formula & space group & functional & result \\
\hline
Hf₅V₅Cu₂Ge₄ & I4/mcm, #140 & ML-r²SCAN & T_lum (film thickness 10 nm) 22.8 % \\
Sc₈GeTe₄Se₃ & Pmmn, #59 & ML-r²SCAN & stiffness matrix element C44 50.6 GPa \\
Zr2TaMo3 & R-3m & ML-r²SCAN & stiffness matrix element C12 151 GPa \\
Ni(HSO₄)₂ & P2₁/c, #14 & ML-r2SCAN+U & stiffness matrix element C66 27.9 GPa \\